Machine-learning estimates, not calculations

crystal, method, remark, result
Ti₂C (111) [Fd3̄m]/HgIn (011̄2) [R3̄m] stack, surrogate r2SCAN+rVV10, -, work of separation (WoS) 2.93 J/m²
PbClF (001) [P4/nmm]/FeP₂ (101) [Pnnm] stack, surrogate r2SCAN+rVV10, -, work of separation (WoS) 0.59 J/m²
TaO₂ (100) [P4₂/mnm]/Mo₃B₂ (110) [P4/mbm] stack, surrogate r2SCAN+rVV10, -, work of separation (WoS) 2.84 J/m²
Ti (0001) [P6₃/mmc]/LiGa (110) [Fd3̄m] stack, surrogate r2SCAN+rVV10, -, work of separation (WoS) 2.74 J/m²
Fddd TiGe2(111) on Fm-3m Pt(100), surrogate r2SCAN+rVV10, -, work of separation (WoS) 3.87 J/m²
La₂O₂S (011̄1) [P3̄m1]/BaMg₂Sb₂ (101̄1) [P3̄m1] stack, surrogate r2SCAN+rVV10, -, work of separation (WoS) 0.68 J/m²
Ta₂B (001) [I4/mcm]/LiCl (100) [Fm3̄m] stack, surrogate r2SCAN+rVV10, this method failed a lab check: work of separation, work of separation (WoS) 0.4 J/m²
Ta (100) [Im3̄m]/BAsO₄ (100) [I4̄] stack, surrogate r2SCAN+rVV10, this method failed a lab check: work of separation, work of separation (WoS) 3.54 J/m²
MgB₂ (101̄1) [P6/mmm]/WP₂ (021) [Cmc2₁] stack, surrogate r2SCAN+rVV10, -, work of separation (WoS) 1.79 J/m²
Sr₂SnS₄ (010) [Ama2]/ZnSnAs₂ (110) [I4̄2d] stack, surrogate r2SCAN+rVV10, -, work of separation (WoS) 0.62 J/m²
TaN (112̄0) [P6̄m2]/ZrPtGe (101) [Pnma] stack, surrogate r2SCAN+rVV10, -, work of separation (WoS) 3.13 J/m²
Cu (100) [Fm3̄m]/Pd₁₃Te₃ (100) [Fd3̄m] stack, surrogate r2SCAN+rVV10, -, work of separation (WoS) 3.13 J/m²
Pt₃Ge (101) [I4/mcm]/SrCl₂ (111) [Fm3̄m] stack, surrogate r2SCAN+rVV10, this method failed a lab check: work of separation, work of separation (WoS) 0.49 J/m²
SrS (100) [Fm3̄m]/ZnGa₂Te₄ (100) [I4̄] stack, surrogate r2SCAN+rVV10, -, work of separation (WoS) 0.31 J/m²
Ti₈Se₃ (001) [C2/m]/Co₂MnGa (110) [Fm3̄m] stack, surrogate r2SCAN+rVV10, -, work of separation (WoS) 3.32 J/m²
Ni₃Sn₄ (100) [C2/m]/NaCl (100) [Fm3̄m] stack, surrogate r2SCAN+rVV10, this method failed a lab check: work of separation, work of separation (WoS) 0.74 J/m²
Ir (111) bonded to Ga-terminated Ti₂GaC (0001) (211 MAX structure), surrogate r2SCAN+rVV10, "this method has passed no lab check, and failed one on pairs that react", interfacial cleavage energy 4.38 J/m²
Bi (0001) [R3̄m]/CsCl (110) [Pm3̄m] stack, surrogate r2SCAN+rVV10, this method failed a lab check: work of separation, work of separation (WoS) 0.24 J/m²
SrNbO₃ (100) [Pnma]/CuAlSe₂ (110) [I4̄2d] stack, surrogate r2SCAN+rVV10, this method failed a lab check: work of separation, work of separation (WoS) 1.35 J/m²
Fm-3m PtIn2(111) on P6/mmm ThIr5(0001), surrogate r2SCAN+rVV10, -, work of separation (WoS) 3.14 J/m²
R-3m KLaO2(0001) on P-3m1 SrMg2As2(0001), surrogate r2SCAN+rVV10, -, work of separation (WoS) 0.25 J/m²
CoPt (101) [P4/mmm]/AgAuF₄ (112) [I4/mcm] stack, surrogate r2SCAN+rVV10, this method failed a lab check: work of separation, work of separation (WoS) 1.2 J/m²
MgPd (100) [Pm3̄m]/Tl (101̄1) [P6₃/mmc] stack, surrogate r2SCAN+rVV10, -, work of separation (WoS) 2.16 J/m²
Ba₄Sb₂O (101) [I4/mmm]/FeAs₂ (010) [Pnnm] stack, surrogate r2SCAN+rVV10, -, work of separation (WoS) 0.89 J/m²
TiAl (101) [P4/mmm]/Pd₄S (100) [P4̄2₁c] stack, surrogate r2SCAN+rVV10, -, work of separation (WoS) 4.68 J/m²
Cmce Ga(100) on Cmcm VB(010), surrogate r2SCAN+rVV10, -, work of separation (WoS) 3.84 J/m²
IrGe (011) [Pnma]/YbHg (100) [Pm3̄m] stack, surrogate r2SCAN+rVV10, -, work of separation (WoS) 2.99 J/m²
LaCd (110) [Pm3̄m]/Nb₂GaC (0001) [P6₃/mmc] stack, surrogate r2SCAN+rVV10, -, work of separation (WoS) 2.93 J/m²
ScRh₃ (111) [Pm3̄m]/Ta₂N (101̄0) [P3̄1m] stack, surrogate r2SCAN+rVV10, -, work of separation (WoS) 4.45 J/m²
CuPd (110) bonded to Zr-terminated ZrB₂ (0001) (aluminium diboride structure), surrogate r2SCAN+rVV10, "this method has passed no lab check, and failed one on pairs that react", interfacial cleavage energy 4.63 J/m²
Ti₃InN (110) [Pm3̄m]/CoCr₂O₄ (110) [Fd3̄m] stack, surrogate r2SCAN+rVV10, this method failed a lab check: work of separation, work of separation (WoS) 4.03 J/m²
La (111) bonded to SiO₂ (110) (rutile structure), surrogate r2SCAN+rVV10, this method failed a lab check: a work of adhesion's change between two substrates, interfacial cleavage energy 1.65 J/m²